Rough figures, taken from calculations and perturbed at random

[approximate HSE06] Hf0.5Zr0.5O2 in hafnia's polar orthorhombic form, with Hf and Zr in alternate (001) planes, Y on the Hf sublattice as a nearest neighbour of one F atom in place of a host O atom: transition level below conduction band (0/-2) = -0.2 eV
[approximate HSE06] β-Si3N4, single B atom replacing Si paired with substitutional Hf on the Si site at nearest-neighbour distance: E_C − ε(0/-1) = 4.62 eV
[approximate HSE06] monoclinic ZrO2 in P21/c, single Sr atom replacing Zr as a nearest neighbour of a single Nb atom replacing Zr (remark: the host may rearrange around Nb_Zr–Sr_Zr(+2); a lower state of Nb_Zr–Sr_Zr(+2) may be missing; the host may rearrange around Nb_Zr–Sr_Zr(+1)): E_C − ε(+2/+1) = 4.8 eV
[approximate HSE06] 4H-SiC, sulfur on the carbon site adjacent to vanadium on the silicon site: transition level below conduction band (+2/+1) = 2.51 eV
[approximate HSE06] α-Al2O3 in R-3c, vacant Al site with a single Mg atom replacing Al as its nearest neighbour (remark: Mg_Al–v_Al(+2) can rearrange into a lower defect; the host may rearrange around Mg_Al–v_Al(+2); Mg_Al–v_Al(+1) can rearrange into a lower defect; the host may rearrange around Mg_Al–v_Al(+1); Mg_Al–v_Al can rearrange into a lower defect): +2/+1 thermodynamic level below the CBM = 7.62 eV